Si0.57Al0.22Ta0.21O1.577N0.278 glass by ML-HSE06 (remark: a learned potential made the glass) → predicted energy gap including band tails 3.9 eV
Zn3In2Se6 in R3, Cd on In's site by ML-r2SCAN+rVV10 with HSE06 band edges (remark: further charges may be stable) → (0/-) charge transition level above the VBM 0.3 eV
cubic Ag3NbS4 in P-43m, Ru on the Nb site by ML-HSE06 (remark: further charges may be stable) → (0/-) charge transition level above the VBM 1.3 eV
Ni72Al28 glass by ML-r2SCAN (remark: a learned potential made the glass; the modulus is about 15% above a fully relaxed glass's) → Young's modulus (Y) 125 GPa
61.1TiO2–19.8Nb2O5–19.2WO3 glass (mol%) by ML-r2SCAN with HSE06's shift (remark: a learned potential made the glass; this method failed a lab check) → predicted band gap energy by the Tauc method 4.0 eV
amorphous Sn50Mg22Zn19S9 oxide by ML-r2SCAN+rVV10 (remark: a learned potential made the glass) → density ρ 5.5 g/cc
tetragonal Cu2MnSe4 in P-42m by ML-HSE06 → predicted electronic band gap 0.0 eV
Cr3Si on SiGe(110) by ML-r2SCAN → interfacial energy 1.9 J m⁻²
tetragonal double perovskite Sr2ZnWO6, Br on the O site by ML-r2SCAN with HSE06 band edges (remark: further charges may be stable) → (+/0) charge transition level above the VBM 3.7 eV
Ba3Mn2CoTeO10 in P-1 by ML-HSE06 → high-frequency dielectric constant 4.3
Sc(0001) bonded to Bi2O3(−101) by ML-r2SCAN+rVV10 (remark: this method failed a lab check) → work of separation 4.7 J m⁻²
monoclinic Sc4Rh2In5 in P2/m by ML-r2SCAN → modulus of elasticity in shear 40 GPa